* Ba$_2$In$_2$Te$_5$ [R32]: ML-HSE06 hybrid DFT high-frequency dielectric constant ε$_∞$ 7.09
* La$_{10}$B$_8$O$_{27}$ [P1]: ML-r2SCAN meta-GGA shear modulus G 52 GPa
* (HfO$_2$)$_{0.461}$(Y$_2$O$_3$)$_{0.212}$(SiO$_2$)$_{0.327}$ glass: ML-r2SCAN meta-GGA (remark: a learned potential made the glass) static relative permittivity ε$_r$ 14.3
* NaFeGa4O8 [Pm]: ML-r2SCAN+U+rVV10 predicted band gap 2.66 eV